Estimated by a model fitted to DFT

Se substituting for O with Cu occupying one Si site as its nearest neighbour in α-quartz SiO2 was studied in ML-estimated HSE06 (remark: shallow levels aren't counted), where its location of ε(0/-1) above the valence band edge equals 2.51 eV. Zinc substituting for germanium beside phosphorus at a germanium site in diamond-cubic Ge in Fd-3m was studied in ML-estimated HSE06, where its binding energy of the neutral pair equals 1.65 eV.